Estimated by a model fitted to DFT

Pm-3m HoHg(100) on I4/mmm Hf3Te2(001) was studied in ML-r2SCAN+rVV10, where its W_sep equals 1.7 J/m^2. Within ML-r2SCAN+rVV10, I4/mmm In(110) on C2/m Sc2Si2O7(010) (remark: this method failed a lab check: work of separation) is found to have a W_sep of 0.69 J/m^2. the TiO2(110) (P4_2/mnm)/HfO2(110) (Fm-3m) interface was studied in ML-r2SCAN+rVV10, where its W_sep equals 1.52 J/m^2. Within ML-r2SCAN+rVV10, the TiGa3(112) (I4/mmm)/CaWO4(001) (I4_1/a) interface (remark: this method failed a lab check: work of separation) is found to have a W_sep of 0.96 J/m^2.